Source of all values: a machine-learned model estimating the named method's output, not calculations or measurements. Some random noise has been added.

For the E_bind (neutral pair from neutral constituents, energy cost of separating the pair) of the Na-B pair (Na(i)–B(i)) in Ge, surrogate DFT-HSE06 yields about 1.14 eV.
The surrogate DFT-HSE06 prediction for the complex binding energy (positive = bound) for neutral pair from neutral constituents of a substitutional beryllium impurity adjacent to a substitutional bromine impurity in diamond cubic Si is 2.7 eV.
Based on surrogate DFT-HSE06, the pair binding energy (> 0 is attractive) for neutral defects for the W–Ti complex (W_Si–Ti_i) in Si is estimated at 2.1 eV.
For the binding energy (positive if they attract) (between neutral defects) for a nearest-neighbor Ga_{Ge}–Ca_{Ge} pair in α-germanium, the surrogate DFT-HSE06 value is 0.8 eV.
In surrogate DFT-HSE06, the pair binding energy (neutral pair from neutral constituents, positive means attraction) associated with Au at an interstitial site paired with Ag at an interstitial site in zinc-blende SiGe (No. 216, an ordered alloy) is 1.2 eV.
Note on the vacancy-centred Bi2Ga2V cluster in Ge: total association energy (energy released when the vacancy and all dopants come together, all species neutral) with surrogate DFT-HSE06 is about 4.3 eV.
The neutral-interstitial binding energy that surrogate DFT-HSE06 assigns to an interstitial Al atom held at the B2V complex in diamond-cubic Ge (Fd-3m) is about 5.9 eV.
Surrogate DFT-HSE06 predicts the binding energy (isolated defects minus complex) for neutral defects for the Cu-Sn pair (Cu_Ge–Sn_Ge) in diamond-cubic germanium (Fd-3m, #227) to be 0.3 eV.
For the vacancy-dopant cluster TeSeV in diamond cubic silicon, surrogate DFT-HSE06 gives the total neutral-cluster binding energy as about 5.5 eV.
With exchange and correlation described by surrogate DFT-HSE06, the interstitial-to-cluster binding energy for a vacancy decorated with three P on adjacent substitutional sites in Si after capturing an extra Nb atom between lattice sites (remark: all defects neutral) is 2.46 eV.
Within the surrogate DFT-HSE06 approximation, the pairing energy for neutral defects (positive = bound) for substitutional Cr adjacent to substitutional F (Cr_Si–F_Si) in Si takes the value 2.4 eV.
The surrogate DFT-HSE06 value of the total complex binding energy (summed formation energies of the neutral constituents minus that of the neutral cluster) for a vacancy whose nearest neighbours include one N and one In in germanium (Ge) is about 2.59 eV.
For Liᵢ–Cl_Ge in Ge, we find the surrogate DFT-HSE06 binding energy (positive if they attract) (between neutral defects) to be 1.2 eV.
For substitutional scandium neighboring carbon at an interstitial site (Sc_Si–C_i) in diamond cubic silicon, we find the surrogate DFT-HSE06 Eb (neutral defects, energy released on pairing) to be 2.4 eV.
The pair binding energy for neutral defects (isolated defects minus complex) obtained with surrogate DFT-HSE06 for Be_Ge–Zn_i in Ge is 2.0 eV.
The overall cluster binding energy (all species neutral, positive when more stable than the fully separated parts) that surrogate DFT-HSE06 assigns to a single Sn3InV defect in silicon-I is 4.2 eV.
Entry for P_Si–W_Ge in zincblende Si0.5Ge0.5 (long-range-ordered alloy): surrogate DFT-HSE06 E_bind (energy released on pairing) for neutral defects = 1.5 eV.
